monoclinic Sr₂PtSnN (space group P2₁/m, #11) by ML-DFT-r2SCAN -> bulk modulus B_0 55 GPa
trigonal Pd₂Ga₃ (space group P-3m1, #164) by ML-DFT-r2SCAN -> bulk modulus B_0 126 GPa
monoclinic ErHf₂N₃ (space group C2/m, #12) by ML-DFT-r2SCAN -> bulk modulus B_0 250 GPa
orthorhombic V₂Au (space group Fmmm, #69) by ML-DFT-r2SCAN -> bulk modulus B_0 148 GPa
trigonal Y₂Bi₂P₂S₃ (space group P-3m1, #164) by ML-r2SCAN+D4 -> bulk modulus B_0 35.8 GPa
orthorhombic FrSc₃Sb₃Mo₃O₂₀ (space group Cmc2₁, #36) by ML-r2SCAN+rVV10 -> bulk modulus B_0 101 GPa
Zr2Rh2Ru (space group Cmcm) by ML-DFT-r2SCAN -> bulk modulus B_0 194 GPa
trigonal Ba₃Si₂ZrO₉ (space group P-3m1, #164) by ML-r2SCAN+U -> bulk modulus B_0 175 GPa
tetragonal Mg₈Rh (space group I4/mmm, #139) by ML-DFT-r2SCAN -> bulk modulus B_0 48.4 GPa
Sr3Pt2Au (space group P-6m2) by ML-DFT-r2SCAN -> bulk modulus B_0 52 GPa
Sm2Al2C3 (space group C2/m) by ML-DFT-r2SCAN -> bulk modulus B_0 131 GPa
tetragonal CsMg₄Al₈As₃Te₁₂ (space group I-4, #82) by ML-DFT-r2SCAN -> bulk modulus B_0 35.2 GPa